Estimated by a model fitted to DFT

hexagonal lanthanum oxide, migration of the vanadium interstitial, q = 0 / ML-estimated HSE / migration barrier 1.27 eV
3C-SiC, nearest-neighbor pair of the carbon vacancy and indium in place of one carbon atom / surrogate HSE06 (remark: shallow levels aren't counted) / +3/+2 thermodynamic level (from VBM) 0.13 eV
zinc-blende SiGe (F-43m), Cu atom occupying a Ge site paired with a vacant Ge site, an ordered alloy / estimated HSE06 / binding energy of the complex formed via Cu_Ge(-1) + v_Ge(-1) → Cu_Ge–v_Ge(-2) 1 eV
InGaZnO4 (P2/m), interstitial O with one Ge atom in place of a host Ga atom as its nearest neighbour, an ordered alloy / ML-predicted HSE06 / energy gain upon Ge_Ga(+1) + O_i(-2) → Ge_Ga–O_i(-1) 0.78 eV
silicon, complex of Al in place of one Si atom and Pd in place of one Si atom / ML-predicted HSE06 / reaction energy gain for Al_Si(-1) + Pd_Si(+1) → Al_Si–Pd_Si(0) 0.91 eV
Al2O3 (R-3c), +6 state of diffusing W interstitials, corundum / ML-estimated r2SCAN / migration enthalpy 5.02 eV
MgO (Fm-3m), gallium replacing a magnesium atom paired with sulfur replacing an oxygen atom / ML-estimated HSE06 (remark: shallow levels aren't counted) / transition level above valence band (+1/-1) 5.56 eV
cubic BN, interstitial Ru atom in charge state +3 / estimated HSE06 / energy barrier for diffusion (excluding formation) 2.34 eV